Neural-network predictions.

[ML-r2SCAN+rVV10 with HSE06 band edges] Sb (0001)/MgCO3 (10−14) interface: n-type SBH = 2.97 eV
[ML-r2SCAN] Ba2KAuO6 (C2/m): estimated energy band gap = 1.44 eV
[ML-r2SCAN+rVV10] K2LiCrSe4(010) surface (#70): work function = 4.64 eV
[ML-r2SCAN+rVV10] Zn(0001) on K-ended KMgF3(001) (cubic perovskite structure) (remark: this method failed a lab check): ideal work of separation = 0.28 J m-2